Estimates, from a fitted model

# ML-estimated band gap [eV]; ML-estimated high-frequency permittivity; ML-estimated thermal conductivity [W/(m K)]
In0.53Ga0.37Al0.095Tb0.005As 0.9 11 4.5
Y0.3Cu0.7F3 (P-3c1, No. 165) 3.0 2.4 1.7
WSe1.72Te0.28 1.5 13 14
Mg4InAgSe6 2.3 5.3 1.1
In0.8Ag0.8Sn0.2Se2 (I4/mcm) 1.3 8 0.52
ScO0.1N0.9 (Fm-3m) 1.5 8.0 15
Cs1.99Rb0.01TeBr6 2.2 4.4 0.43
DyFeW0.94Mo0.06O6 2.0 5.0 2.8